Estimated by a model fitted to DFT

{"formula": "wurtzite GaN", "case": "nearest-neighbour configuration of Y on the Ga sublattice and an extra K atom between lattice sites", "xc": "estimated HSE06", "binding energy for Y_Ga(0) + K_i(+1) → Y_Ga–K_i(+1) [eV]": 0.11}
{"formula": "4H-SiC", "sg": "P6₃mc", "case": "vanadium in an interstitial position neighboring substitutional S on the C site", "xc": "ML-HSE06", "binding energy (positive if they attract) (S_C(+2) + vanadium_i(0) → S_C–vanadium_i(+2)) [eV]": 0.33}
{"formula": "monoclinic HfO2", "sg": "P21/c", "case": "B on Hf's site next to Sc on Hf's site", "xc": "surrogate HSE06", "binding energy in the neutral charge state [eV]": 1.1}